Ru(0001) on CdF2(110) (fluorite structure); ML-r2SCAN+rVV10 (remark: this method failed a lab check); W_sep 1.32 J/m^2